{"compound": "Cs3BiGe4", "space_group": "Pmmn", "system": "Zn on Ge's site, in the growth that favours it most", "method": "ML-r²SCAN with HSE06 band edges", "remark": "further charges may be stable", "defect formation energy E^f for a mid-gap Fermi level [eV]": 0.49}